Machine-learning estimates, not calculations

crystal	method	remark	result
Fm-3m LaBi(100) on P63/mmc La(0001)	ML-r2SCAN+rVV10	-	ideal work of separation (W_sep) 1.51 J m⁻²
Pa-3 PdSb2(100) on C2/m Sc2Si2O7(010)	ML-r2SCAN+rVV10	this method failed a lab check: work of separation	ideal work of separation (W_sep) 0.55 J m⁻²
Pm-3m Ti3AlC (111) with a Pnma PtSi (011) overlayer	ML-r2SCAN+rVV10	-	ideal work of separation (W_sep) 3.54 J m⁻²
P41212 SiO2 (100) with a R-3m PtTe (0001) overlayer	ML-r2SCAN+rVV10	this method failed a lab check: work of separation	ideal work of separation (W_sep) 1.05 J m⁻²
I4mm Pb2ZrTiO6 (100) [perovskite (110)] with a Pm-3m RbGeI3 (110) overlayer	ML-r2SCAN+rVV10	-	ideal work of separation (W_sep) 0.91 J m⁻²
Fm-3m Rh2P(111) on Fd-3m MgCu2(100)	ML-r2SCAN+rVV10	-	ideal work of separation (W_sep) 2.69 J m⁻²
P21/c As2S3 (010) with a P4/mbm V3B2 (110) overlayer	ML-r2SCAN+rVV10	this method failed a lab check: work of separation	ideal work of separation (W_sep) 3.86 J m⁻²
Cmcm TiSi2 (010) with a P63/mmc C (0001) overlayer	ML-r2SCAN+rVV10	-	ideal work of separation (W_sep) 0.82 J m⁻²
Immm Na2PtO2 (011) with a P63/mmc Ti2GaC (0001) overlayer	ML-r2SCAN+rVV10	this method failed a lab check: work of separation	ideal work of separation (W_sep) 2.43 J m⁻²
R-3c Al2O3 (01-12) with a Cmcm TiSi2 (001) overlayer	ML-r2SCAN+rVV10	this method failed a lab check: work of separation	ideal work of separation (W_sep) 1.19 J m⁻²
Amm2 BaTiO3 (010) with a Pnma NdRhO3 (001) overlayer	ML-r2SCAN+rVV10	-	ideal work of separation (W_sep) 2.61 J m⁻²
Fm-3m Ir (100) with an Im-3m Li (100) overlayer	ML-r2SCAN+rVV10	-	ideal work of separation (W_sep) 3.84 J m⁻²
LiAlO2 (100) with a Bi (0001) overlayer	ML-r2SCAN+rVV10	this method failed a lab check: a work of adhesion's change between two substrates	separation work 0.26 J m⁻²
I41/amd TiO2 (112) with an I-42m Cu2ZnGeS4 (001) overlayer	ML-r2SCAN+rVV10	-	ideal work of separation (W_sep) 0.49 J m⁻²
C2/m Hf2Te (100) with a P63/mmc Ti3Al (0001) overlayer	ML-r2SCAN+rVV10	-	ideal work of separation (W_sep) 2.65 J m⁻²
Pbam Ru5Si3(010) on Cmcm Ta3N5(001)	ML-r2SCAN+rVV10	this method failed a lab check: work of separation	ideal work of separation (W_sep) 2.71 J m⁻²
Fe(110) on Y2Si2O7(110) (thortveitite structure)	ML-r2SCAN+rVV10	this method failed a lab check: a work of adhesion's change between two substrates	separation work 1.29 J m⁻²
R-3m Ba3P2O8 (0001) with a P63/mmc K3P (10-10) overlayer	ML-r2SCAN+rVV10	-	ideal work of separation (W_sep) 0.79 J m⁻²
I4/mmm OsAl2 (001) with a P4/nmm LiOH (001) overlayer	ML-r2SCAN+rVV10	-	ideal work of separation (W_sep) 0.63 J m⁻²
Fm-3m Rb2PbCl6 (110) with a Fm-3m BaF2 (110) overlayer	ML-r2SCAN+rVV10	-	ideal work of separation (W_sep) 0.17 J m⁻²
Fm-3m ScS(100) on P-31m BaSb2O6(10-12)	ML-r2SCAN+rVV10	this method failed a lab check: work of separation	ideal work of separation (W_sep) 2.16 J m⁻²
Pm-3m LaPd3 (110) with a P21/m Nb2Se3 (10-1) overlayer	ML-r2SCAN+rVV10	-	ideal work of separation (W_sep) 1.46 J m⁻²
Fm-3m CaF2 (110) with a Fm-3m YB12 (110) overlayer	ML-r2SCAN+rVV10	this method failed a lab check: work of separation	ideal work of separation (W_sep) 1.23 J m⁻²
R-3c Al6Ge5 (10-11) with a P3121 BaZnO2 (0001) overlayer	ML-r2SCAN+rVV10	-	ideal work of separation (W_sep) 1.69 J m⁻²
P63/mmc PdTe (10-10) with a Fm-3m YH2 (110) overlayer	ML-r2SCAN+rVV10	-	ideal work of separation (W_sep) 1.78 J m⁻²
P4/mmm CuAu (110) with a Pnma NiSi (011) overlayer	ML-r2SCAN+rVV10	-	ideal work of separation (W_sep) 2.72 J m⁻²
P-3m1 Sm2O2S (01-11) with a P-4m2 HgCdTe2 (100) [zincblende (110)] overlayer	ML-r2SCAN+rVV10	-	ideal work of separation (W_sep) 0.32 J m⁻²
Im-3m Fe (110) with a Fm-3m HoS (100) overlayer	ML-r2SCAN+rVV10	-	ideal work of separation (W_sep) 2 J m⁻²
I4/mmm Ba2ZrS4 (001) with a Fm-3m K2S (110) overlayer	ML-r2SCAN+rVV10	-	ideal work of separation (W_sep) 0.6 J m⁻²
Imma NiFe2O4 (100) [spinel (110)] with a P4/mmm TiAl (001) overlayer	ML-r2SCAN+rVV10	this method failed a lab check: work of separation	ideal work of separation (W_sep) 3.88 J m⁻²
P-62m Pd2Ge (10-10) with an Imma BaAg2 (011) overlayer	ML-r2SCAN+rVV10	-	ideal work of separation (W_sep) 1.82 J m⁻²
Cmc21 Bi2GeO5 (110) with a P63/mmc Tl (10-11) overlayer	ML-r2SCAN+rVV10	this method failed a lab check: work of separation	ideal work of separation (W_sep) 0.7 J m⁻²